ML estimates (not first-principles results).

BaBiCuO2(BO3) (space group P4bm) | ML-r2SCAN | energy offset ΔE to the next same-spin valence band 0.675 eV
C11Zn13CuNO6 (space group P21) | ML-r2SCAN+rVV10 | energy offset ΔE to the next same-spin valence band 0.025 eV
Ba2VO(PO4)2 (space group P2_1/c) | ML-r2SCAN+U | energy offset ΔE to the next same-spin valence band 0.000 eV
Rb2GdIO6 (space group Pcca) | ML-r2SCAN | energy offset ΔE to the next same-spin valence band 0.004 eV
Y2MnS4 (space group Fd-3m) | ML-r2SCAN+rVV10 | energy offset ΔE to the next same-spin valence band 0.007 eV
BaGdF5 (space group C2/c) | ML-r2SCAN | energy offset ΔE to the next same-spin valence band 0.013 eV
Li2Eu2TeAu2I14 (space group P-1) | ML-r2SCAN+rVV10 | energy offset ΔE to the next same-spin valence band 0.015 eV
NiZrWO6 (space group P-31c) | ML-r2SCAN+U | energy offset ΔE to the next same-spin valence band 0.004 eV